Machine-learning estimates, not calculations

4H-SiC (P63mc), Te atom occupying a C site next to a C vacancy by ML-estimated HSE06 (remark: shallow levels aren't counted) → transition level above valence band (0/-1) 2.89 eV
θ-Al2O3, Ta on Al's site next to interstitial N by ML-HSE06 → binding energy for E_F pinned at mid-gap 2.25 eV